Neural-network predictions (not first-principles results).

We ran ML-DFT (r2SCAN) on the (112) surface of ZnZrN (P4/nmm) and found that its r2SCAN-calculated adsorption energy E_ads for CO is -1.51 eV.
We ran ML-hybrid DFT (HSE06) on amorphous Ge36Te9Se35S20 (remark: a learned potential made the glass) and found that its estimated band gap (tail states excluded) is 2.03 eV.